Machine-learning estimates, not calculations

Within ML-predicted HSE06, Al substituting for Hf paired with W substituting for Hf (Al_Hf–W_Hf) in monoclinic ordered Hf0.5Zr0.5O2 (#7) (an ordered alloy) is found to have an E_bind (energy cost of separating the pair) for neutral pair from neutral constituents of 2.77 eV.
Within surrogate HSE06, Cu substituting for Hf paired with Sn substituting for Hf (Cu_Hf–Sn_Hf) in m-hafnium dioxide is found to have an E_bind (energy cost of separating the pair) for Cu_Hf[+1] + Sn_Hf[0] → (Cu_Hf–Sn_Hf)[+1] of 0.19 eV.